Surrogate-model predictions for possibly hypothetical materials (not calculations).

With ML-r2SCAN + spin-orbit coupling, we obtain for Bi3 Mg2 Ra2 (C2/m) a conduction spin splitting of 0 meV.